monolayer ZrNCl on Fe(110) | ML-r2SCAN+rVV10 with HSE06 band edges (remark: this method failed a lab check) | electron barrier: 0.07 eV
ML GaSe/Y(101̄0) | ML-r2SCAN+rVV10 with HSE06 band edges (remark: this method failed a lab check) | electron barrier: 1.73 eV